Estimates, from a fitted model

Columns: ML-estimated lattice constant c [ångströms]; ML-estimated melting temperature T_m [K]
hexagonal CaNi6Ge6 (calcium nickel germanide) (P6/mmm) is 8.1, 1309
hexagonal ScSiPt (P-6m2) is 4.93, 1963
YbOs1.9Fe0.1Si2 (I4/mmm) is 9.7, 2179
CoNiGe (P63/mmc) is 4.81, 1260
trigonal Tb7Ni6Sn23 intermetallic (P-3m1) is 8.6, 1177
tetragonal Na3SeO4F (I4/mcm) is 8.7, 956
Rb2FeCl4 (I4/mmm) is 16.4, 834
Li0.66Na0.34NiO2 (R-3m) is 17.7, 1402
hexagonal GaSbPt3 (P6_3/mmc) is 8.4, 1262
tetragonal ScFeNiSi2 (scandium iron nickel silicide) (I4/mmm) is 10.5, 1630
rhombohedral BaPdF6 (barium palladium fluoride) (R-3m) is 7.7, 913
Na3Ba3AlSb4 (P63mc) is 8.0, 1250
trigonal Zn2BH8Re4N2O3 (P321) is 7.6, 928
tetragonal Ga7CoCu2 intermetallic (P4/mnc) is 8.3, 773
tetragonal Nd2Si2.5Al0.5O1.25N5.75 (P-42_1m) is 5.8, 1873
rhombohedral Hg3LiPO6 (R-3c) is 10.2, 963
tetragonal BaCu2Si1.22Ge0.78 (I4/mmm) is 10.8, 1317
Dy4Ge3S12 (R3c) is 12.9, 1408
Ti6RuO12 (R-3) is 9.2, 1796
trigonal EuBe2Sb2 (europium beryllium antimonide) (P-3m1) is 7.1, 1497
hexagonal Ho0.5Pr0.5 intermetallic (P6_3/mmc) is 12.9, 1343
hexagonal Mn0.98Fe0.02CoGe (manganese iron cobalt germanide) (P6_3/mmc) is 5.4, 1289
Ca4Ge6Pb6Cl2O21 (P63/m) is 7.1, 1407
La3AlFeSe7 (P63) is 6.1, 1578